| Formula | Symmetry | System | Method | Remark | Result |
|---|---|---|---|---|---|
| PbI₂(0001) [4H polytype] covered by Ru(0001) | - | - | ML-r2SCAN+rVV10 with HSE06 band edges | this method failed a lab check | electron barrier -0.23 eV |
| La₄Mo₂SeO₁₅ | C2/c, monoclinic | neutral O vacancy, O-rich | ML-r2SCANh | - | formation energy 1.30 eV |
| In₀.₀₆₂₅Ga₀.₉₃₇₅As₀.₇₅P₀.₂₅–Al₀.₄₃₇₅Ga₀.₅₆₂₅As heterointerface, coherently strained to (001)-oriented Al₀.₃₁₂₅Ga₀.₆₈₇₅As | - | - | ML-HSE06 + spin-orbit coupling | this method failed a lab check | electron barrier from the first layer into the second 0.31 eV |
| SrLiP | P21/m | - | ML-r2SCAN and r2SCAN+rVV10 | - | electronic permittivity 6.84 |
| Mg₄Nb₂O₉(0001) covered by AlTi₄N₃(0001) | - | - | ML-r2SCAN+rVV10 with HSE06 band edges | this method failed a lab check | electron barrier 0.45 eV |
| ordered Be₃As₀.₅P₁.₅ | P-3m1, trigonal | neutral P vacancy, P-rich | ML-r2SCAN+rVV10 | - | formation energy 3.51 eV |
| glassy Se₇₉Sb₁₅In₆ | - | - | ML-r2SCAN with HSE06's shift | a learned potential made the glass; this method failed a lab check | estimated Tauc gap 1.23 eV |
| glassy S₅₈As₃₈Sb₄ | - | - | ML-r2SCAN+D3 | a learned potential made the glass | estimated gap without tail states 2.02 eV |